# Properties predicted by machine learning for known or invented materials (not first-principles results)

Within ML-DFT (r2SCAN), K2Am3AuO7 [R-3m] is found to have an atomic volume of 16.9 A^3/atom.

Within ML-DFT (r2SCAN), LiZrON [P4/mmm] is found to have an E_form (SOC) of -2.29 eV per atom.

GaTaO4 [I41md] was studied in ML-DFT (r2SCAN), where its κph,min equals 1.60 W/m·K.

Within ML-r2SCAN shifted to the HSE06 gap, Na5Ti3Cu7As2Rh9S8 [P1] is found to have a photon energy hν at the 1 per micron onset of direct absorption of 0.88 eV.

Fe3NbSe4 [P-4] was studied in ML-DFT (r2SCAN), where its vibrational Helmholtz free energy at 50 K equals 30.2 meV per atom.

Within ML-DFT (r2SCAN), Mg2TeMoIr6Pd5 [C2/m] is found to have a stiffness matrix element C44 of 81.8 GPa.

Within ML-DFT (r2SCAN), V3GeP [Cmcm] is found to have a longitudinal acoustic velocity of 6.70 km s⁻¹.

Within ML-r2SCAN+rVV10 shifted to the HSE06 gap, InSbO3 [P21/c] is found to have a refractive-index anisotropy at 589 nm of 0.093.

CrP3O9 [C2/c] was studied in ML-DFT (r2SCAN), where its universal anisotropy factor AU equals 0.64.

Sr2BN2F [Pnma] was studied in ML-DFT (r2SCAN), where its m_pol (holes) equals 3.8 m_0.

Within ML-DFT (r2SCAN), Ta5Ir4Pd [P4/mmm] is found to have an interband ε2 averaged over 800–2500 nm of 25.1.

CaMn3H8 [R-3m] (temp. 300 K) was studied in ML-r2SCAN+U+rVV10, where its percentage of the inverse lifetime of heat-carrying phonons due to four-phonon collisions equals 9.6.